| crystal | symmetry | case | functional | remark | result |
|---|---|---|---|---|---|
| ordered ReSe0.5S1.5 | Imm2 | V_Se | ML-r²SCAN | further charges may be stable | transition level above valence band (0/-1) 0.94 eV |
| Th2Al14FeNi7S33 | C2 | - | ML-r2SCAN+D4 | - | predicted band gap 0.47 eV |
| amorphous B0.56Si0.24Al0.2O1.62 | - | - | ML-r2SCAN+rVV10 | a learned potential made the glass | Young's modulus 44.5 GPa |
| Pd3In | Pm-3m | (210) surface | ML-RPBE | - | adsorption energy of Cl by RPBE -0.57 eV |
| AlVO4 | Cmmm | (081)-oriented surface | ML-r²SCAN | - | ionization potential 7.47 eV |
| GaTiBrO6 | Fdd2 | - | ML-r2SCAN+rVV10 | - | formation energy -1.60 eV per atom |
| VS4 | C2/c | (11-1)-oriented surface, from the bulk band edges | ML-HSE | - | ionization potential 5.63 eV |
| amorphous Hf0.93Bi0.07Ox | - | - | ML-r2SCAN+rVV10 | a learned potential made the glass | density 9.51 g/cm³ |
| Pt(001) on Li3PO4(010) (lithiophosphate structure) | - | - | ML-r2SCAN+rVV10 with HSE06 band edges | - | electron barrier 4.92 eV |
| Au3Ni4Ga4 | I-43m | - | ML-r²SCAN | - | bulk modulus 150 GPa |
| ZnWO4 | I4_1/amd | - | ML-r2SCAN+U | - | predicted band gap 3.96 eV |
| trigonal GeO2(10-10) covered by loellingite FeAs2(010) | - | - | ML-r2SCAN+rVV10 with HSE06 band edges | - | valence offset (film less substrate) 2.81 eV |
| amorphous SiO2/HfO2 with an oxide layer of 75% Mo and 25% Tc | - | - | ML-r²SCAN | a learned potential made the glass; this method failed a lab check; the HfO2 is largely crystalline | threshold shift -0.227 V |
| Y2Cd4Hg2Te9 | Pnma | - | ML-r²SCAN | - | mean lattice thermal conductivity with one isotope of each element at 300 K by the Boltzmann equation in r2SCAN 0.44 W/(m K) |
| CdS2O6F2 | P-3 | - | ML-r2SCAN+rVV10 | without LO-TO splitting | highest zone-center phonon frequency 1268 cm⁻¹ |
| K3YSe3 | P2_1/m | (100)-oriented surface | ML-r2SCAN+rVV10 | - | surface energy 0.31 J/m² |
| monolayer WS2 channel with an a-Al0.8P0.2O1.7 dielectric | - | - | ML-r2SCAN with hybrid band edges | a learned potential made the glass; this method failed a lab check | electron barrier 2.07 eV |
| Ta(110)/TaN-terminated ε-TaN-structured TaN(11−21) interface | - | - | ML-r2SCAN+rVV10 | this method failed a lab check | work of separation 3.96 J/m² |
| CsYTeS5 | P-1 | - | ML-r2SCAN+rVV10 | - | predicted band gap 1.48 eV |
| Cu3In2GaSe6 | C2 | Mg_In | ML-HSE | further charges may be stable | transition level above valence band (0/-1) 0.05 eV |
| ordered Nb3Se0.875S0.125 | Pm | (010)-oriented surface | ML-GGA-PBEsol | - | surface energy 1.75 J/m² |
| Cu2GaAlTe4 | I-4 | H_i | an ML model of the study of a defect (r2SCAN, against HSE06's band edges) | further charges may be stable | defect's formation energy in mid-gap, under the growth that favours it 1.72 eV |
| amorphous Hf52Sr30Ti18 oxide | - | - | ML-r2SCAN with HSE06's shift | a learned potential made the glass; this method failed a lab check | predicted Tauc gap 4.61 eV |
| amorphous AlScOx (Al:Sc = 95:5) | - | - | ML-r2SCAN with HSE06's shift | a learned potential made the glass; this method failed a lab check | predicted Tauc gap 5.79 eV |